Predictions of a model fitted to DFT.

## Rb4ThW4O16(001) slab (I41/a), from the bulk band edges
ML-HSE results
ionization energy: 8.03 eV

## Pm-3m Pd3Sn(100) on I4/mcm Co2B(101)
ML-r2SCAN+rVV10 results
remark: this method failed a lab check
work of separation: 3.94 J/m²